Output of a DFT surrogate for possibly hypothetical materials (not calculations).

formula & theory & remark & electron barrier height [eV] \\
\hline
F-terminated diamond(001) contacted by AuGa & ML-r2SCAN with HSE06 band edges & this method failed a lab check & 1.37 \\